Surrogate-model predictions

tetragonal NbPd₃ (001)/tetragonal Zr₂Ni (110) stack; surrogate r2SCAN+rVV10; work of separation 4.14 J m⁻²
tetragonal Pd₄Se (110)/cubic NbC (100) stack; surrogate r2SCAN+rVV10; work of separation 2.96 J m⁻²
cubic LaPt₂ (110)/C15 LuIr₂ (100) stack; surrogate r2SCAN+rVV10; work of separation 3.29 J m⁻²
tetragonal NbAs (001)/tetragonal Hf₃Te₂ (001) stack; surrogate r2SCAN+rVV10; work of separation 1.75 J m⁻²
trigonal Ti₆O (10-10)/CrB-type TaB (010) stack; surrogate r2SCAN+rVV10; work of separation 4.89 J m⁻²
C40 NbGe₂ (10-10)/hexagonal NbSi₂ (10-10) stack; surrogate r2SCAN+rVV10; work of separation 4.61 J m⁻²
C2/m Pt3Si(10-1) on Pmmm KAuO2(001); surrogate r2SCAN+rVV10 (remark: this method failed a lab check: work of separation); work of separation 0.55 J m⁻²
P63/mmc Be(0001) on P42/mnm MnF2(101); surrogate r2SCAN+rVV10 (remark: this method failed a lab check: work of separation); work of separation 0.92 J m⁻²
P63/mmc Ti2InN(0001) on Fm-3m Cs2ZrCl6(111); surrogate r2SCAN+rVV10 (remark: this method failed a lab check: work of separation); work of separation 0.53 J m⁻²
C2/m Gd3BiO3(20-1) on I41/a SrWO4(112); surrogate r2SCAN+rVV10; work of separation 1.27 J m⁻²
rock-salt NaI (100)/tetragonal PtS (110) stack; surrogate r2SCAN+rVV10; work of separation 0.43 J m⁻²
P4/mmm Ba2Nb5O9(001) on Cmcm Sr3Sn2O7(100); surrogate r2SCAN+rVV10 (remark: this method failed a lab check: work of separation); work of separation 2.42 J m⁻²
Re(0001) on ZrO2(110) (polar orthorhombic hafnia structure); surrogate r2SCAN+rVV10 (remark: this method failed a lab check: a work of adhesion's change between two substrates); work of separation 1.89 J m⁻²
cubic NbC (100)/cubic LiZn (111) stack; surrogate r2SCAN+rVV10; work of separation 1.39 J m⁻²
hexagonal WC (11-20)/rhombohedral AlF₃ (10-14) stack; surrogate r2SCAN+rVV10 (remark: this method failed a lab check: work of separation); work of separation 1.42 J m⁻²
Ir (111) coating on scheelite-structured HfGeO₄ (112); surrogate r2SCAN+rVV10 (remark: this method failed a lab check: a work of adhesion's change between two substrates); work of separation 1.78 J m⁻²